Predictions of a model fitted to DFT.

Formula  Space group  Theory  Estimated bandgap [eV]
CoRhNOF₆  Imma  ML-r2SCAN+rVV10  0.71